Output of a DFT surrogate for materials that may not exist:

Calculations on MnSi6Al5 (space group Cmmm) with ML-r²SCAN yield a states at the Fermi level of 0.25 per eV per atom. Calculations on Ba4GeBi8 (space group Pmm2) with ML-r2SCAN+rVV10 yield a states at the Fermi level of 0.37 per eV per atom. Calculations on Ti4NbSi3 (titanium niobium silicide) (space group P4/mmm) with ML-r²SCAN yield a states at the Fermi level of 0.65 per eV per atom. Calculations on the Ga-Ir compound Ga13Ir3 (space group R-3c) with ML-r²SCAN yield a states at the Fermi level of 0.24 per eV per atom.